A fitted model's guesses for materials that may not exist:

formula, space group, theory, estimated electronic band gap [eV]
LiAs3O8, Cc, ML-r²SCAN+rVV10, 2.33
Ca3CrN3, "Cmcm, no. 63", ML-DFT-r2SCAN, 0.40